Zr2O2F3 [#15] / ML-r²SCAN / average linear thermal expansion coefficient at 300 K: 7.1 ppm/K
Ga2Mo15Pt6N16 [#99] / ML-r²SCAN, quasi-harmonic to first order / mean linear thermal expansion coefficient at 300 K from r2SCAN: 6.0 ppm/K
LuFe2CoSi2Ni2 [#1] / ML-r²SCAN, quasi-harmonic to first order / mean linear thermal expansion coefficient at 300 K from r2SCAN: 10.1 ppm/K
Sr2IrIn2As3 [#187] / ML-r²SCAN, quasi-harmonic to first order / mean linear thermal expansion coefficient at 300 K from r2SCAN: 12.4 ppm/K